Approximate values from a learned model.

- Mg$_{11}$Se$_{12}$Te$_2$ (P-3m1): ML-r2SCAN shear elastic modulus 31.4 GPa
- MnO$_6$SrTi$_2$ (Amm2): ML-r²SCAN+rVV10 shear elastic modulus 80 GPa
- AuBi$_3$O$_3$Te$_2$ (P-3m1): ML-r²SCAN+rVV10 shear elastic modulus 26.6 GPa
- MnPdTe3 (Pm): ML-r²SCAN+rVV10 shear elastic modulus 17.0 GPa
- CuMg$_4$Pd$_3$ (P4/mmm): ML-r2SCAN shear elastic modulus 35.9 GPa
- Sc$_{11}$Te$_6$ (Fddd): ML-r2SCAN shear elastic modulus 33.1 GPa
- AcAgS$_5$Zn$_3$ (P-3m1): ML-r2SCAN shear elastic modulus 22.5 GPa
- AlMgO$_4$S (Cmcm): ML-r2SCAN shear elastic modulus 58 GPa
- IrSr$_2$Y$_3$ (Pmma): ML-r2SCAN shear elastic modulus 15.9 GPa
- NSn$_3$Th (P4/nmm): ML-r2SCAN shear elastic modulus 28.3 GPa
- Ga$_3$Hf$_{16}$P$_{12}$Y (R3): ML-r2SCAN shear elastic modulus 85 GPa
- IrZn (Pm-3m): ML-PBEsol shear elastic modulus 94 GPa